Neural-network predictions for known or invented materials (not simulated directly).

compound & symmetry & method & result \\
\hline
intermetallic SrRh$_5$Zn$_7$ & Pm, #6 & ML-r2SCAN meta-GGA & plasma frequency ω$_p$ 3.14 eV \\
intermetallic Ag$_2$Zn$_4$Al & R$\bar{3}$m, #166 & ML-r2SCAN meta-GGA & formation energy 0.04 eV atom⁻¹ \\